Estimates, from a fitted model

# ML-estimated fundamental gap [eV]
SmH3, 2.5
PtBBiO4, 1.8
Sm3GaCuS7, 2.4
OsSe0.16S1.84, 1.8
K0.768Rb0.032Fe1.6Se2, 0.60
LiTiTl4SbTe6, 0.53
GdCoO3, 1.3
RbAl2Br7, 5.6
Hg0.9Cd0.1Cl2, 4.2
Ho0.8MnBi0.2O3, 1.3
monoclinic Ca2Sc0.95Mo0.05SbO6 (P21/c), 3.4
CsPb0.3Ge0.7Br3, 2.1
Rb3CoC6O6, 3.2
In0.26Ga0.74Sb, 0.50
Cu2CdGe0.1Si0.9Se4, 1.8
K5MnO6, 1.4